Machine-learning estimates, not calculations

Within ML-HSE06, the Re_Zr substitutional defect and one Re atom in place of a host Zr atom on neighbouring sites in HfZrO4 (Pc) (an ordered alloy) is found to have a pair binding energy (Re_Zr(+2) + Re_Zr(+2) → Re_Zr–Re_Zr(+4)) of -0.22 eV.
Interstitial K beside a S atom occupying an O site in rhombohedral LaAlO3 (R-3c) was studied in ML-HSE06 (remark: shallow levels aren't counted), where its +3/+1 level relative to the VBM equals 1.44 eV.
Within estimated HSE06, Al on the Ga site paired with Fe substituting for In in crystalline InGaZnO4, with Ga and Zn ordered in rows is found to have a binding energy (attraction positive) for Al_Ga(0) + Fe_In(0) → Al_Ga–Fe_In(0) of -0.03 eV.
Bi_C + V_C complex in the 0 charge state in SiC (4H) was studied in ML-estimated r2SCAN, where its migration barrier equals 5.43 eV.
Within ML-HSE06, a B_Cu substitution paired with Hf on the Cu site in cuprite Cu2O is found to have a complex binding energy with E_F at the valence band's top of -1.57 eV.
The Zn_Y-O_i complex in bixbyite Y2O3 was studied in ML-HSE06 (remark: shallow levels aren't counted), where its energy of the -1/-3 transition below the conduction band bottom equals 3.18 eV.
Within ML-predicted HSE06, silicon replacing an aluminum atom next to an extra, interstitial iron atom in wurtzite AlN (P63mc) (remark: shallow levels aren't counted) is found to have a ε(+2/+1) measured down from the conduction band edge of 2.89 eV.
Te in interstitial configuration carrying total charge -2 in rutile GeO2 was studied in ML-predicted r2SCAN, where its migration barrier equals 1.23 eV.
The N_i-Ni_i complex in hafnon (HfSiO4) was studied in surrogate HSE06 (remark: shallow levels aren't counted), where its E(-2/-3) − E_VBM equals 7.09 eV.
Zn_Zr bound to a nearest-neighbour Zr vacancy carrying total charge -6 in ZrO2 (tetragonal) was studied in surrogate r2SCAN, where its migration barrier equals 2.56 eV.
Within surrogate HSE06, the first-neighbour pair formed by the P-on-In substitution and the Ga-on-P substitution in cubic InP (F-43m) (remark: shallow levels aren't counted) is found to have a +2/+1 level relative to the VBM of 0.3 eV.
Within ML-estimated HSE06, Ru atom at an interstitial site in the +3 charge state in Y3Al5O12 (garnet) is found to have a migration barrier of 1.33 eV.
Mo on Ga's site next to interstitial Ni in monoclinic Ga2O3 was studied in ML-predicted HSE06, where its charge-neutral pair binding energy equals 0.36 eV.
Within ML-HSE06, Zn replacing a Ge atom paired with an O_i interstitial in diamond-cubic Ge (remark: shallow levels aren't counted) is found to have a distance of the -1/-2 level below the conduction band of 0.65 eV.
Within surrogate HSE06, the F_As substitutional defect directly beside the W-on-Al substitution in zinc-blende AlAs (remark: shallow levels aren't counted) is found to have a transition level above valence band (-1/-2) of 2.03 eV.
C-site O with an adjacent C vacancy [0] in C (diamond-cubic) was studied in ML-estimated r2SCAN, where its migration energy equals 6.3 eV.